At the ML-r²SCAN level, the gadolinium gallium germanide Gd$_{3}$Ga$_{3}$Ge (#8) shows a shear modulus G of 53 GPa.
According to ML-r²SCAN, HgCaO2 (I-42d) has a shear modulus G of 11.1 GPa.
At the ML-r²SCAN level, YHfSbO$_{6}$ (#163) shows a shear modulus G of 75 GPa.
At the ML-r²SCAN level, the tantalum selenide Ta$_{14}$Se$_{5}$ (#62) shows a shear modulus G of 61 GPa.
According to ML-r2SCAN+rVV10, the scandium indium sulfide Sc$_{3}$InS$_{6}$ (#5) has a shear modulus G of 36.4 GPa.
At the ML-r2SCAN+rVV10 level, Cs2H18C12N34O11 (R3m) shows a shear modulus G of 7.2 GPa.
At the ML-r²SCAN level, intermetallic MnRu$_{5}$Al$_{4}$ (#123) shows a shear modulus G of 125 GPa.
At the ML-r2SCAN+rVV10 level, LiBS$_{2}$ (lithium metathioborate) (#122) shows a shear modulus G of 42.8 GPa.